Estimates, from a fitted model

Columns: ML-estimated lattice parameter c [Å]; ML-estimated polycrystalline bulk modulus [GPa]; ML-estimated melting point [K]
tetragonal SrBaSb₂ (strontium barium antimonide) (I4/mmm, #139) | 10.81 33.5 1500
hexagonal Yb-Co compound YbCo (P6₃/mmc, #194) | 6.07 66 1200
tetragonal LaMg₃Mo₂O₈ (lanthanum magnesium molybdenum oxide) (I4/mmm, #139) | 13.88 142 1800
P42/mnm ErV4As2 | 4.275 131 1900
P63/mcm Eu3ZrSb5 | 6.51 50 1600
tetragonal GdCuSb₂ (gadolinium copper antimonide) (P4/nmm, #129) | 9.50 72 1400
P4/nmm CrNRe | 5.78 305 2100
rhombohedral Ba₈Re₂Cr₃Se₂₄ (barium rhenium chromium selenide) (R3̄m, #166) | 12.87 33.2 1200
P4/nmm TaSiSb | 7.80 147 1900
P4/nmm EuSnAs | 8.43 39.2 1400
P6/mmm CeV6Si6 | 6.57 158 2000
I4/mcm BaPr2GeS5 | 14.01 58 1600
tetragonal RbBi₄F₁₃ (rubidium bismuth fluoride) (I4/m, #87) | 8.25 42.4 900
tetragonal VMoSe₅ (vanadium molybdenum selenide) (P4/n, #85) | 6.29 24.4 990
rhombohedral LiMo₂P₃O₁₂ (R3̄c, #167) | 16.91 89 1300
tetragonal Y-Cu-Bi compound YCuBi₂ (P4/nmm, #129) | 8.96 69 1200